Machine-learning estimates, not calculations

Within ML-HSE06, substitutional Sn on the Si sublattice paired with W replacing a Si atom in diamond cubic Si is found to have a binding energy of the neutral pair of 0.09 eV.

Within estimated HSE06, an extra, interstitial Ni atom beside an extra, interstitial Li atom in monoclinic HfO2 is found to have a Fermi-level-dependent binding energy at the host's own trapped hole's level of -0.56 eV.

Within estimated HSE06, Ge substituting for Si paired with a Sr_Si substitution in α-quartz SiO2 is found to have a binding energy at E_F = the valence band's top of 0.29 eV.

Within surrogate HSE06, the first-neighbour pair formed by one Mn atom in place of a host Al atom and a single Ni interstitial in w-AlN is found to have an energy released by the reaction Mn_Al(+1) + Ni_i(+1) → Mn_Al–Ni_i(+2) of 0.43 eV.

Within ML-predicted HSE06, Sr on the Ga sublattice immediately neighbouring the P-on-As substitution in zinc-blende GaAs (F-43m) is found to have a fixed-charge binding energy (q = +1) of 0.36 eV.

Within surrogate HSE06, the 1NN complex of the F_i defect with Te at a site normally held by Ge in diamond-cubic Ge is found to have a binding energy of the complex formed via Te_Ge(+2) + F_i(-1) → Te_Ge–F_i(+1) of 0.79 eV.

The Cl_i-Fe_i complex in C (Fd-3m) was studied in estimated HSE06, where its binding energy (positive if they attract) (Fermi level at the conduction band's bottom) equals 1.89 eV.

Within ML-predicted HSE06, Ge on C's site next to S on C's site in 4H-SiC is found to have a binding energy (positive if they attract) (between neutral defects) of -0.09 eV.

Within ML-predicted HSE06, the Mg_Zr-Cu_i complex in HfZrO4 (Pc) (an ordered alloy) is found to have a fixed-charge binding energy for Mg_Zr(0) + Cu_i(+2) → Mg_Zr–Cu_i(+2) of 0.87 eV.

One Mg atom in place of a host Zr atom next to B at a site normally held by Zr in monoclinic ZrO2 (P21/c) was studied in ML-estimated HSE06, where its binding energy evaluated at the host's own trapped hole's level equals 0.61 eV.

The F_N-Na_Ga pair in wurtzite GaN (P63mc) was studied in ML-HSE06, where its binding energy (Fermi level at the conduction band's bottom) equals 1.96 eV.

Fe substituting for Al paired with an Y atom occupying an Al site in α-Al2O3 was studied in ML-predicted HSE06, where its binding energy associated with Fe_Al(+2) + Y_Al(0) → Fe_Al–Y_Al(+2) equals 0.27 eV.